amorphous SiO2/HfO2 with a mixed-oxide dipole layer (50% Mg, 50% Y) by ML-r2SCAN (remark: a learned potential made the glass; this method failed a lab check; the HfO2 is largely crystalline) → ΔVT -0.371 V
amorphous Si0.81Zr0.16Ca0.03O1.97 by ML-r2SCAN (remark: a learned potential made the glass) → total dielectric constant (electronic + ionic) 5.37
amorphous Sb53Ge14Te23Se10 by ML-r2SCAN+rVV10 (remark: a learned potential made the glass) → volumetric mass density 5.84 g cm⁻³
Ag2CdGeTeSe3 (Cm), interstitial H by ML-r2SCAN+rVV10 with HSE06 band edges (remark: further charges may be stable) → charge-state transition level (+/0) referenced to the VBM 0.67 eV